# Output of a DFT surrogate for possibly hypothetical materials

Formula; Symmetry; Case; Theory; Remark; Result
CaScF5; C2/c; thulium atom occupying a scandium lattice site, under the most favorable growth conditions for the defect; ML-r²SCAN with HSE06 band edges; further charges may be stable; midgap formation energy 0.12 eV
CsSeO2H; Pnma; -; ML-r2SCAN meta-GGA; -; conduction-band effective mass 1.45 m₀